Estimates, from a fitted model

# ML-estimated formation enthalpy [eV/atom]; ML-estimated volume per atom [Å^3]
tetragonal ThAs1.81S0.19 (P4/nmm, tetragonal) is -1.28 23
Na3Pu5Si4 is -0.47 24
Th15MnGaGe10 is -0.77 25
Th2Pa2O9 is -4.07 14.1
ErPo is -1.29 30
U2GeH4O10 is -2.24 12.8
Pa3As4 is -1.15 22
hexagonal PoRu4 (P63/mmc, hexagonal) is 0.09 15.8
Ho2AmFe4 is -0.12 18.7
Am2Sn2O7 is -2.78 13.1
U2.1Ti0.9O6 is -3.59 12.9
U0.83Ti2.17O6 is -3.40 12.0
ThPd2 is -0.93 20
UFeTe4 is -0.56 27
orthorhombic In4U (Imma, orthorhombic) is -0.22 25
Er2Mg4U is -0.07 26
plutonium disulfide (PuS2) is -1.86 21
Th2Rh is -0.65 27
SiU is -0.44 20
U0.45Ti2.55O6 is -3.35 11.2
K2Na3AmMn3Cl14 is -2.01 26
PaNi13 is -0.16 11.9